Estimated by a model fitted to DFT

The P_O-Si_Hf pair in HfO2 in Pca21 was studied in surrogate HSE06, where its complex binding energy with E_F at the host's own trapped hole's level equals 2.25 eV.